crystal; method; remark; separation work [J m-2]
La(111) on Sc2Si2O7(111) (thortveitite structure); ML-r2SCAN+rVV10; this method failed a lab check; 1.45
molybdenum disilicide-structured MoSi2(110) with a TiN(001) overlayer; ML-r2SCAN+rVV10; this method failed a lab check; 2.06
orthorhombic perovskite-structured LaGaO3(010) with a La(111) overlayer; ML-r2SCAN+rVV10; this method failed a lab check; 3.44
Au(001) on V-ended V2AlC(0001) (211 MAX structure); ML-r2SCAN+rVV10; this method failed a lab check; 4.33